Learned estimates of DFT results for known or invented materials (not first-principles results):

We ran ML-r2SCAN on Y4Sr5Mo (I4/mmm, tetragonal) and found that its plasma frequency is 1.8 eV.

We ran ML-r2SCAN on the interface between Pd3B and SiGe(001) and found that its interface energy is -0.2 J/m².

We ran ML-r2SCAN on the (112) surface of La3Mg10Zn6Ag2B3Pt3 (P4/nmm) and found that its surface energy is 1.1 J/m².

We ran ML-r2SCAN+rVV10 on Cu3Al(001) with an InGaO3(0001) overlayer, lattice match 3 (remark: this method failed a lab check) and found that its work of separation is 1.8 J/m².